Values estimated by a neural network for known or invented materials (not calculations)

Calculations on CaMg30VO32 (P4/mmm) with ML-r²SCAN+U yield a predicted band-gap energy of 2.47 eV.
With ML-r2SCAN meta-GGA, we obtain for Ga$_{3}$Rh$_{4}$Ge (P4/mmm) a predicted band-gap energy of 0.00 eV.
Calculations on Ba$_{5}$Mg$_{4}$Mn$_{3}$Bi$_{2}$Rh$_{2}$ (C2) with ML-r²SCAN+rVV10 yield a predicted band-gap energy of 0.00 eV.
With ML-DFT (PBEsol), we obtain for AlTi$_{4}$Cu$_{3}$ (P6$_{3}$/mmc) a predicted band-gap energy of 0.00 eV.
Calculations on Ti$_{3}$Mn$_{3}$N (Fd$\bar{3}$m) with ML-r2SCAN meta-GGA yield a predicted band-gap energy of 0.00 eV.
Calculations on MnNi2ZnSb2 (I-42d) with ML-r2SCAN meta-GGA yield a predicted band-gap energy of 0.00 eV.
Calculations on Tl$_{3}$PO$_{4}$ (I$\bar{4}$3m) with ML-r2SCAN meta-GGA yield a predicted band-gap energy of 2.80 eV.
Calculations on RbNaHgSnTe$_{4}$ (C2) with ML-r2SCAN meta-GGA yield a predicted band-gap energy of 1.11 eV.
With ML-r2SCAN meta-GGA, we obtain for ZrPtP (P$\bar{6}$m2) a predicted band-gap energy of 0.00 eV.
Calculations on CuAlTeSe (Cc) with ML-optB86b-vdW yield a predicted band-gap energy of 1.08 eV.
With ML-r2SCAN meta-GGA, we obtain for CaPd$_{4}$Zn$_{2}$In (R$\bar{3}$m) a predicted band-gap energy of 0.00 eV.
Calculations on Mg$_{3}$Al$_{2}$Te$_{4}$ (Ama2) with ML-r²SCAN+rVV10 yield a predicted band-gap energy of 0.86 eV.